## Mg2Zr2N (P-3m1, no. 164)
ML-r2SCAN meta-GGA results
resistivity–mean free path product (ρλ): 17 ×10⁻¹⁶ Ω m²

## TiInB (Cm, no. 8)
ML-r2SCAN meta-GGA results
remark: probably metallic, and in good metals electrons carry most of the heat
theoretical minimum κ_L: 1.1 W/(m K)